| Formula | Space group | Theory | Debye velocity [km/s] |
|---|---|---|---|
| Ta2Zn9W3 | P-3m1 | ML-r2SCAN | 3.13 |
| orthorhombic PtTi9O20 | Cmmm | ML-r2SCAN | 5.24 |
| rhombohedral Mg5Si2Sb2P2 | R-3m | ML-r2SCAN+rVV10 | 3.41 |
| monoclinic VAu3Ir | Cm | ML-r2SCAN | 1.91 |
| CaGa2In3 | Cmmm | ML-r2SCAN | 1.67 |
| cubic Ca3Ir4Si4 | I-43m | ML-r2SCAN | 2.93 |
| Ga6NbAu | I4/mmm | ML-r2SCAN | 2.60 |
| trigonal Zr10Al6O | P-31m | ML-r2SCAN | 3.62 |